Surrogate-model predictions

- NbB$_2$ (10-11) [P6/mmm] with a Sc$_3$InN (110) [Pm-3m] overlayer: ML-estimated r²SCAN+rVV10 W$_{sep}$ 2.6 J m-2
- Rh (110) [Fm-3m] with a MoSi$_2$ (001) [I4/mmm] overlayer: ML-estimated r²SCAN+rVV10 W$_{sep}$ 5.4 J m-2
- Nb (110) [Im-3m] with a Nb$_3$Si$_2$ (110) [P4/mbm] overlayer: ML-estimated r²SCAN+rVV10 W$_{sep}$ 4.3 J m-2
- TiRe (100) [Pm-3m] with a CuS$_2$ (100) [Pa-3] overlayer: ML-estimated r²SCAN+rVV10 W$_{sep}$ 4.1 J m-2
- RbLuS$_2$ (0001) [R-3m] with a Ta (111) [Im-3m] overlayer: ML-estimated r²SCAN+rVV10 (remark: this method failed a lab check: work of separation) W$_{sep}$ 0.3 J m-2
- GaAs (100) [F-43m] with a LaZn (100) [Pm-3m] overlayer: ML-estimated r²SCAN+rVV10 (remark: this method failed a lab check: work of separation) W$_{sep}$ 2.3 J m-2
- GeAsSe (001) [Pnna] with a LaSb (100) [Fm-3m] overlayer: ML-estimated r²SCAN+rVV10 (remark: this method failed a lab check: work of separation) W$_{sep}$ 0.4 J m-2
- BiO$_2$ (111) [C2/c] with an Er$_2$O$_2$Se (0001) [P-3m1] overlayer: ML-estimated r²SCAN+rVV10 W$_{sep}$ 1.8 J m-2
- Tb$_2$O$_2$Te (101) [I4/mmm] with a Pd$_3$Te$_2$ (110) [Cmcm] overlayer: ML-estimated r²SCAN+rVV10 (remark: this method failed a lab check: work of separation) W$_{sep}$ 1.1 J m-2
- NaN$_3$ (01-12) [R-3m] with a Pt$_3$Ge (211) [I4/mcm] overlayer: ML-estimated r²SCAN+rVV10 (remark: this method failed a lab check: work of separation) W$_{sep}$ 0.6 J m-2
- CuPd(110) on NaTaO3(010) (orthorhombic perovskite structure): ML-estimated r²SCAN+rVV10 (remark: this method failed a lab check: a work of adhesion's change between two substrates) W$_{sep}$ 0.7 J m-2
- LaCu$_2$ (0001) [P6/mmm] with a Fe (100) [Im-3m] overlayer: ML-estimated r²SCAN+rVV10 W$_{sep}$ 2.8 J m-2